Surrogate-model predictions

Zn(0001)/Li2Te(110) by estimated r2SCAN+rVV10 (remark: this method failed a lab check: work of separation) -> work of separation 0.49 J/m²
HfTe5(010)/Ta3B2(100) by estimated r2SCAN+rVV10 -> work of separation 1.59 J/m²
SrSn(010)/ThRh3(110) by estimated r2SCAN+rVV10 -> work of separation 2.42 J/m²
Co2FeAl(100)/CuInSe2(110) by estimated r2SCAN+rVV10 (remark: this method failed a lab check: work of separation) -> work of separation 2.07 J/m²
Pnma SrIn2O4(001) on P42/ncm AuI(001) by estimated r2SCAN+rVV10 -> work of separation 0.4 J/m²
Cu15Si4(110)/CaZn2As2(10-11) by estimated r2SCAN+rVV10 (remark: this method failed a lab check: work of separation) -> work of separation 1.49 J/m²
R-3 Mo3Te4(10-11) on Pnma IrSi(011) by estimated r2SCAN+rVV10 -> work of separation 1.05 J/m²
SrTa2O6(100)/SrTiN2(001) by estimated r2SCAN+rVV10 -> work of separation 0.88 J/m²
film of Sr(001) on rutile-type GeO2(110) by estimated r2SCAN+rVV10 (remark: this method failed a lab check: a work of adhesion's change between two substrates) -> work of separation 2.02 J/m²
LaB6(111)/Co3O4(111) by estimated r2SCAN+rVV10 (remark: this method failed a lab check: work of separation) -> work of separation 2.48 J/m²
V3Si(111)/Cr3Si(111) by estimated r2SCAN+rVV10 -> work of separation 6.1 J/m²
TiAl3(112)/Ta3AlC2(0001) by estimated r2SCAN+rVV10 -> work of separation 4.23 J/m²
trigonal GeO2(10-10)/Sr3V2O8(0001) by estimated r2SCAN+rVV10 -> work of separation 1.78 J/m²
YCu5(10-10)/hexagonal Co(10-10) by estimated r2SCAN+rVV10 -> work of separation 3.63 J/m²
GaAs(110)/Ba3As14(010) by estimated r2SCAN+rVV10 -> work of separation 0.63 J/m²
TbTe(100)/cubic CdS(100) by estimated r2SCAN+rVV10 (remark: this method failed a lab check: work of separation) -> work of separation 1.13 J/m²
Zr3Te(110)/LaOF(100) by estimated r2SCAN+rVV10 (remark: this method failed a lab check: work of separation) -> work of separation 1.59 J/m²
TlBr(110)/KTaO3(110) by estimated r2SCAN+rVV10 -> work of separation 0.84 J/m²
CaBr2(110)/hexagonal MoTe2(0001) by estimated r2SCAN+rVV10 -> work of separation 0.21 J/m²
P6/mmm ZrB2(11-20) on R-3c InF3(01-12) by estimated r2SCAN+rVV10 (remark: this method failed a lab check: work of separation) -> work of separation 1.76 J/m²
F-43m BAs(110) on Pnma SrY2O4(001) by estimated r2SCAN+rVV10 -> work of separation 1.55 J/m²
BiOCl(001)/MgAl2O4(100) by estimated r2SCAN+rVV10 -> work of separation 1.08 J/m²
LaNi2(111)/In(101) by estimated r2SCAN+rVV10 -> work of separation 2.34 J/m²
P-3m1 BaMg2As2(0001) on F-43m AlP(111)B by estimated r2SCAN+rVV10 -> work of separation 0.69 J/m²
Ti5Si3(0001)/hexagonal C(0001) by estimated r2SCAN+rVV10 -> work of separation 1.47 J/m²
P6/mmm LaZn5(10-10) on Immm Ti3B4(001) by estimated r2SCAN+rVV10 -> work of separation 2.92 J/m²
I4/mcm CuAl2(211) on P4mm BaTiO3(210) by estimated r2SCAN+rVV10 (remark: this method failed a lab check: work of separation) -> work of separation 2.05 J/m²
P21/m ZrSe3(001) on F-43m SiC(110) by estimated r2SCAN+rVV10 -> work of separation 0.45 J/m²
NbSi2(10-10)/Sc2Se3(001) by estimated r2SCAN+rVV10 (remark: this method failed a lab check: work of separation) -> work of separation 1.47 J/m²
Fd-3m LaRh2(100) on I41/a BaWO4(112) by estimated r2SCAN+rVV10 (remark: this method failed a lab check: work of separation) -> work of separation 1.02 J/m²
TaN(10-10) (P-62m)/TiO(001) by estimated r2SCAN+rVV10 -> work of separation 3.55 J/m²
P4/mbm Hf3Si2(100) on Im-3m Li(100) by estimated r2SCAN+rVV10 -> work of separation 2.13 J/m²